Machine-learning estimates, not calculations

When the Li–Na complex (Liᵢ–Naᵢ) in diamond cubic silicon is calculated with surrogate DFT-HSE06 (remark: shallow levels aren't counted), the transition level below conduction band (+2/0) is 0.16 eV.
We ran estimated DFT-HSE06 on the Mo–P complex (Mo_Hf–P_Hf) in m-hafnium oxide and found that its binding energy (positive if they attract) (between neutral defects) is 0.29 eV.
We ran ML-predicted DFT-HSE06 on Zr diffusing interstitially in zinc-blende gallium phosphide in F-43m (charge state +1) and found that its migration barrier is 1.98 eV.
We ran ML-DFT-r2SCAN on O migration by the interstitial mechanism in C in Fd-3m (diamond-cubic, charge 0) and found that its migration barrier is 3.6 eV.
When the Se–Fe complex (Se_O–Feᵢ) in cubic scandium oxide is calculated with surrogate DFT-HSE06 (remark: shallow levels aren't counted), the transition level above valence band (-1/-2) is 5.56 eV.
When As on Ga's site next to W on Ga's site in zinc-blende GaAs in F-43m is calculated with ML-DFT-HSE06, the binding energy (positive if they attract) (As_Ga(0) + W_Ga(+1) → As_Ga–W_Ga(+1)) is 0.37 eV.
When Al diffusing interstitially in monoclinic zirconia in P2₁/c (charge state +1) is calculated with estimated DFT-r2SCAN, the migration barrier is 2.35 eV.
We ran ML-DFT-HSE06 on Ta on In's site next to interstitial In in bixbyite In2O3 in Ia-3 and found that its binding energy (positive if they attract) (Fermi level at mid-gap) is -1.78 eV.
We ran ML-DFT-HSE06 on the Ga–Hf complex (Ga_Zn–Hf_Zn) in wurtzite zinc oxide and found that its binding energy (positive if they attract) (between neutral defects) is -0.87 eV.
We ran estimated DFT-HSE06 on K on Al's site next to Mg on Al's site in α-Al2O3 in R-3c and found that its binding energy (positive if they attract) (between neutral defects) is 1.12 eV.
When the H–Se complex (H_Si–Se_C) in 4H-silicon carbide in P6₃mc is calculated with estimated DFT-HSE06 (remark: shallow levels aren't counted), the transition level above valence band (0/-1) is 1.83 eV.
We ran surrogate DFT-HSE06 on interstitial C next to interstitial Mn in tetragonal SrTiO3 in I4/mcm and found that its binding energy (positive if they attract) (C_i(0) + Mn_i(0) → C_i–Mn_i(0)) is 0.64 eV.
We ran estimated DFT-HSE06 on the As–As complex (As_Al–As_N) in w-aluminum nitride and found that its binding energy (positive if they attract) (As_Al(-2) + As_N(0) → As_Al–As_N(-2)) is 1.21 eV.
We ran ML-predicted DFT-r2SCAN on Zr diffusing interstitially in zinc-blende ZnTe in F-43m (charge state +4) and found that its migration barrier is 1.68 eV.
We ran surrogate DFT-HSE06 on the Nb–Ti complex (Nb_Mo–Ti_Mo) in molybdenite (molybdenum disulfide) in P6₃/mmc and found that its binding energy (positive if they attract) (between neutral defects) is -0.05 eV.
We ran surrogate DFT-HSE06 on interstitial Be next to interstitial vanadium (V, which isn't a vacancy) in 2H-WS2 in P63/mmc and found that its binding energy (positive if they attract) (between neutral defects) is 1.05 eV.